Surrogate-model predictions

According to estimated HSE06, Zn on Al's site next to interstitial O in wurtzite AlN has a binding energy in the neutral charge state of 0.65 eV. According to surrogate HSE06, a single P atom replacing B and substitutional F on the N site on neighbouring sites in bulk hexagonal BN has a binding energy with the Fermi level at mid-gap of 2.47 eV. At the ML-estimated HSE06 level, Fe on Ti's site next to interstitial Cl in anatase TiO2 shows a binding energy (positive if they attract) (between neutral defects) of 1.69 eV. According to estimated r2SCAN, P interstitial with charge +3 in Al2O3 (C2/m) (θ-phase) has a migration energy of 1.88 eV. At the ML-HSE06 level, the Be_C-Be_C complex in diamond (C) (remark: shallow levels aren't counted) shows a ε(-2/-3) referenced to the valence band edge of 4.95 eV. According to ML-HSE06, a complex of Cu on the Sn site and Zn substituting for Sn in rutile SnO2 (P42/mnm) has a binding energy (positive if they attract) (Cu_Sn(-1) + Zn_Sn(-2) → Cu_Sn–Zn_Sn(-3)) of -0.05 eV. According to ML-r2SCAN, Pd in interstitial configuration with charge +2 in SiGe (ordered zinc-blende) has a migration barrier of 0.66 eV. At the estimated HSE06 level, Fe on Sn's site next to Zn on Sn's site in litharge-type SnO shows a binding energy with the Fermi level at the conduction band's bottom of 0.32 eV. According to ML-predicted HSE06, a copper interstitial beside interstitial cobalt in B4 ZnO has a pair binding energy (Co_i(+1) + Cu_i(+1) → Co_i–Cu_i(+2)) of -0.26 eV. According to estimated HSE06, an In_Si substitution next to a N atom at an interstitial site in diamond cubic Si has an association energy for In_Si(-1) + N_i(+1) → In_Si–N_i(0) of 1.09 eV. According to estimated HSE06, Mn substituting for Ga paired with the Hf-on-In substitution at nearest-neighbour distance in InGaZnO4 (P2/m) (an ordered alloy) (remark: shallow levels aren't counted) has a position of the +2/+1 level above the VBM of 0.83 eV. According to ML-estimated HSE06, a Ba_Al substitution next to the arsenic vacancy in zinc-blende AlAs (remark: shallow levels aren't counted) has an energy of the 0/-1 transition above the valence band top of 1.75 eV. According to ML-estimated HSE06, a nearest-neighbor pair of an extra, interstitial Co atom and B replacing a Be atom in wurtzite BeO (P63mc) has a binding energy with pair and constituents neutral of 3.39 eV. At the ML-predicted HSE06 level, the Ta_Y-O_i pair in bixbyite Y2O3 shows a binding energy (positive if they attract) (Ta_Y(+2) + O_i(+1) → Ta_Y–O_i(+3)) of -0.45 eV. According to ML-estimated HSE06, Nb on Hf's site next to Ta on Si's site in hafnon, HfSiO4 has an association energy for Nb_Hf(-1) + Ta_Si(0) → Nb_Hf–Ta_Si(-1) of 0.95 eV. According to ML-predicted HSE06, As on Ge's site next to interstitial Co in germanium has a binding energy (attraction positive) for As_Ge(+1) + Co_i(+1) → As_Ge–Co_i(+2) of -0.38 eV. At the ML-HSE06 level, the first-neighbour pair formed by Be substituting for Zr and a single Ti atom replacing Zr in HfZrO4 (Pc) (an ordered alloy) shows a complex binding energy with E_F at the host's own trapped hole's level of 0.24 eV. At the estimated HSE06 level, Se occupying one O site with Y on the Hf sublattice as its nearest neighbour in monoclinic HfO2 (remark: shallow levels aren't counted) shows a +5/+3 ionization level above the VBM of 0.98 eV. According to estimated r2SCAN, interstitial Ru atoms in charge state +1 in BAs (zinc-blende) has an activation energy for migration of 2.11 eV. According to estimated HSE06, the C_i defect directly beside Sn on the Si sublattice in 4H-SiC (P63mc) (remark: shallow levels aren't counted) has a 0/-1 level relative to the VBM of 2.43 eV. At the ML-HSE06 level, the Si_Ga-Zr_Ga pair in hexagonal GaN shows an energy gain upon Si_Ga(+1) + Zr_Ga(+1) → Si_Ga–Zr_Ga(+2) of -0.38 eV. According to surrogate HSE06, a complex of Se replacing an As atom and a Zr atom occupying a Ga site in zinc-blende GaAs (F-43m) has a binding energy for all-neutral constituents of 0.17 eV. According to ML-estimated HSE06, an O interstitial beside a Mn interstitial in c-In2O3 has a binding energy (positive if they attract) (between neutral defects) of 1.74 eV. At the surrogate r2SCAN level, Be on interstitial sites [+2] in tetragonal ZrO2 shows a rate-limiting migration barrier of 1.02 eV.